formula	symmetry	case	method	remark	result
tetragonal CsPb₂Br₅(101)	I4/mcm	-	ML-r2SCAN+rVV10	-	E_surf 0.26 J/m^2
monoclinic RbBeP	C2/m	-	ML-r2SCAN+rVV10	-	effective mass of a hole (m*h) 0.67 m0
Y2Ga	Cmcm	(010) surface	ML-r²SCAN	-	work function φ 3.06 eV
triclinic Zr₃TlC₆SeIO₂₅(111)	P1	-	ML-r2SCAN+rVV10	-	E_surf 0.56 J/m^2
Be3Co on amorphous HfO2	-	-	ML-r²SCAN	a learned potential made the glass; this method failed a lab check	effective gate work function φm,eff 3.57 eV
K/CdTe(001) contact	-	-	ML-r²SCAN	-	areal energy density of the interface -2.17 J/m^2
orthorhombic Y₂ZnS₄	Pnma	temperature: 300	ML-r²SCAN	-	lattice contribution to the thermal conductivity at room temperature (directional average, single isotope per element, r2SCAN + BTE) 4.2 W/m-K
trigonal Al₃CSb	P3̄m1	-	ML-r2SCAN+rVV10	-	enthalpy of formation -0.05 eV/atom
tetragonal Tb₂MgGe₂(201)	P4/mbm	-	ML-r²SCAN	-	work function φ 3.74 eV
monoclinic La₂Fe₃SiPd₂CN	P2₁/m	-	ML-r²SCAN	-	estimated bandgap 0.00 eV
a-S₆₂Se₂₀Si₁₈	-	-	ML-r2SCAN+D3	a learned potential made the glass	estimated energy gap excluding band tails 2.38 eV
cubic Cs₂LiInF₆	Fm3̄m	-	ML-r²SCAN	-	effective mass of a hole (m*h) 6.3 m0